Learned estimates of DFT results for materials that may not exist.

At the ML-r2SCAN+rVV10 level, LiAl3As2S2 in P-4m2 (temperature: 300) shows a mean κ_lat at 300 K with no phonon–isotope scattering (r2SCAN phonon BTE) of 31.3 W/(m K).
According to ML-HSE06 with spin–orbit coupling, In0.75Al0.25As0.625P0.375/InxAl1−xAs (x = 0.75) on a (001) InP substrate (remark: this method failed a lab check) has an Ev(first layer) - Ev(second layer) of -0.20 eV.